{"compound": "NiScO2", "space_group": "P63/mmc", "method": "ML-r²SCAN+U", "estimated band gap with SOC [eV]": 0.67}